Surrogate-model predictions

surrogate r²SCAN+rVV10 gives Fm-3m CaSe(100) on Fm-3m LiF(100) a work per unit area to separate the interface into two free surfaces of 0.39 J/m².
surrogate r²SCAN+rVV10 gives the ZnCl2(100)/6H SiC(10-10) interface a work per unit area to separate the interface into two free surfaces of 1.46 J/m².
surrogate r²SCAN+rVV10 gives R-3m AgScO2(0001) on R-3m NaRhO2(0001) a work per unit area to separate the interface into two free surfaces of 2.44 J/m².
surrogate r²SCAN+rVV10 gives the LaMg3(110)/rhombohedral InSe(0001) interface (remark: this method failed a lab check: work of separation) a work per unit area to separate the interface into two free surfaces of 0.99 J/m².
surrogate r²SCAN+rVV10 gives the Sr2NI(0001)/CaS(100) interface a work per unit area to separate the interface into two free surfaces of 0.2 J/m².
surrogate r²SCAN+rVV10 predicts that the CsICl2(01-12)/BiInO3(010) interface has a work per unit area to separate the interface into two free surfaces of 0.49 J/m².
surrogate r²SCAN+rVV10 predicts that P63/mmc TiSe(10-10) on Fd-3m LaRh2(100) has a work per unit area to separate the interface into two free surfaces of 2.2 J/m².
surrogate r²SCAN+rVV10 gives the MgB2(10-10)/FeCo(110) interface a work per unit area to separate the interface into two free surfaces of 4.61 J/m².
surrogate r²SCAN+rVV10 gives Fd-3m Bi2Ru2O7(100) on Fd-3m YNi2(100) a work per unit area to separate the interface into two free surfaces of 5.18 J/m².
surrogate r²SCAN+rVV10 predicts that the MoC(11-20)/K(111) interface has a work per unit area to separate the interface into two free surfaces of 1.12 J/m².
surrogate r²SCAN+rVV10 predicts that P-3m1 Sb2Te(0001) on C2/c GdNbO4(010) (remark: this method failed a lab check: work of separation) has a work per unit area to separate the interface into two free surfaces of 0.25 J/m².
surrogate r²SCAN+rVV10 gives the BaNb7O9(001)/LaMg2(110) interface a work per unit area to separate the interface into two free surfaces of 1.89 J/m².
surrogate r²SCAN+rVV10 gives Pnma Ni2Si(101) on R3m Sb2TeSe2(0001) (remark: this method failed a lab check: work of separation) a work per unit area to separate the interface into two free surfaces of 1.11 J/m².
surrogate r²SCAN+rVV10 gives the TaAs(001)/V3Sn(100) interface a work per unit area to separate the interface into two free surfaces of 4.75 J/m².
surrogate r²SCAN+rVV10 gives P-3m1 CaO2H2(0001) on P63mc CdSe(10-10) a work per unit area to separate the interface into two free surfaces of 0.27 J/m².
surrogate r²SCAN+rVV10 gives the Ti(10-11)/4H SiC(0001)B interface (remark: this method failed a lab check: work of separation) a work per unit area to separate the interface into two free surfaces of 6.01 J/m².